BiInAl2S6 (C2/c), at 300 K; ML-r²SCAN+rVV10; isotopically pure lattice thermal conductivity: 1.41 W/(m K)